# A fitted model's guesses for real and hypothetical materials (not first-principles results)

[an ML model of a learned potential] melt-quenched amorphous Si₀.₅₉Sr₀.₂₄Sc₀.₁₇O₁.₆₇₅: dens. = 3.09 g/cc
[an ML model of a learned potential] melt-quenched amorphous Si₀.₄₉Y₀.₃₉Ga₀.₁₂O₁.₇₄₅: dens. = 3.67 g/cc
[an ML model of a learned potential] melt-quenched amorphous Ge₀.₁₇Si₀.₂₂As₀.₁₅Te₀.₃₈Se₀.₀₈: dens. = 4.50 g/cc
[an ML model of a learned potential] melt-quenched amorphous SiYOxNy (Si:Y = 53:47, O:N = 67:33): dens. = 4.04 g/cc
[an ML model of a learned potential] melt-quenched amorphous Ge₀.₃₇Sb₀.₁₄Se₀.₄₉: dens. = 4.84 g/cc
[an ML model of a learned potential] melt-quenched amorphous SiAlOxNy (Si:Al = 66:34, O:N = 60:40): dens. = 2.75 g/cc
[an ML model of a learned potential] melt-quenched amorphous Ga₀.₀₇Si₀.₂₂Te₀.₂₃Se₀.₄₈: dens. = 3.87 g/cc
[an ML model of a learned potential] melt-quenched amorphous Ge₀.₂₂Si₀.₂₁Te₀.₅₇: dens. = 4.66 g/cc